Surrogate-model predictions

* zinc-blende BN, Ca on the B sublattice next to one F atom in an interstitial position: ML-predicted HSE06 binding energy of the complex formed via Ca_B(-1) + F_i(+1) → Ca_B–F_i(0) 2.53 eV
* β-Ga2O3, Li_Ga-Cu_i complex: ML-estimated HSE06 pair binding energy for a Fermi level at the conduction band's bottom 1.72 eV
* Ru (P63/mmc), Ba substituting Ru and migrating via a Ru vacancy, hcp: surrogate r2SCAN migration barrier 2.77 eV
* germanium, Al_Ge-Au_Ge pair: surrogate HSE06 binding energy for Al_Ge(-1) + Au_Ge(0) → Al_Ge–Au_Ge(-1) 0.48 eV
* ZnS (F-43m), interstitial Pd atoms, q = +2, zinc-blende: ML-predicted r2SCAN energy barrier for diffusion (excluding formation) 0.71 eV
* cubic Y2O3 (Ia-3), O monovacancy as a nearest neighbour of C at a site normally held by O: ML-HSE06 binding energy associated with C_O(+2) + v_O(+2) → C_O–v_O(+4) -0.17 eV
* HfZrO4 (Pc), single B atom replacing Hf as a nearest neighbour of the Hf vacancy, an ordered alloy: ML-predicted HSE06 binding energy (positive if they attract) (Fermi level at the host's own trapped hole's level) 0.72 eV
* CaF2 (Fm-3m), +1 state of the interstitial Ni atom, fluorite-type: surrogate r2SCAN activation energy for migration 1.69 eV